compound, method, remark, VBO (first layer relative to the second layer) [eV]
junction between K₀.₅Ag₀.₅NbO₃ and PbSnO₃ grown on K₀.₅Ag₀.₅NbO₃(001), an ML model of a dielectric-dependent hybrid + SOC, this method failed a lab check, -0.15
junction between LaGa₀.₂₅Sc₀.₇₅O₃ and KTaO₃ grown on SrSnO₃(001), an ML model of a dielectric-dependent hybrid + SOC, this method failed a lab check, -0.02
junction between β-Al₁.₅In₀.₂₅Ga₀.₂₅O₃ and β-Al₀.₅In₀.₅GaO₃ grown on β-In₀.₂₅Ga₁.₇₅O₃(010), an ML model of a dielectric-dependent hybrid + SOC, this method failed a lab check, -0.36
PbZrO3/Sr0.5Pb0.5ZrO3 on BaSnO3(001), an ML model of a dielectric-dependent hybrid + SOC, this method failed a lab check, 0.01
junction between BaTi₀.₅Ge₀.₅O₃ and Sr₀.₅Ca₀.₅Sn₀.₂₅Ti₀.₇₅O₃ grown on NaNbO₃(001), an ML model of a dielectric-dependent hybrid + SOC, this method failed a lab check, 0.20
La0.5Y0.5ScO3/BiAl0.25Sc0.75O3 on La0.5Bi0.5ScO3(001), an ML model of a dielectric-dependent hybrid + SOC, this method failed a lab check, -0.90
junction between PbTiO₃ and AgNbO₃ grown on AgSbO₃(001), an ML model of a dielectric-dependent hybrid + SOC, this method failed a lab check, 0.28
junction between PbHf₀.₂₅Sn₀.₇₅O₃ and KTa₀.₅Nb₀.₅O₃ grown on NdGaO₃(001), an ML model of a dielectric-dependent hybrid + SOC, this method failed a lab check, 0.86
junction between Ba₀.₅Ca₀.₅Zr₀.₇₅Ge₀.₂₅O₃ and KTa₀.₅Nb₀.₅O₃ grown on Ba₀.₅Pb₀.₅TiO₃(001), an ML model of a dielectric-dependent hybrid + SOC, this method failed a lab check, -0.23
junction between LaInO₃ and KTaO₃ grown on GdScO₃(001), an ML model of a dielectric-dependent hybrid + SOC, this method failed a lab check, 0.35
β-AlIn0.5Ga0.5O3/β-Al0.5In0.25Ga1.25O3 on β-Al0.75In0.5Ga0.75O3(001), an ML model of a dielectric-dependent hybrid + SOC, this method failed a lab check, -0.13
β-Ga2O3/β-Al1.5Ga0.5O3 on β-Ga2O3(−201), an ML model of a dielectric-dependent hybrid + SOC, this method failed a lab check, 0.36